Estimates for ideal, clean interfaces

According to ML-r²SCAN+rVV10, I4/mmm Hf3Te2(001) on P4/nmm BiOI(001) (remark: this method failed a lab check: work of separation) has a W_sep of 0.28 J m⁻².
According to ML-r²SCAN+rVV10, tetragonal barium titanate (110)/cubic calcium oxide (100) has a W_sep of 0.75 J m⁻².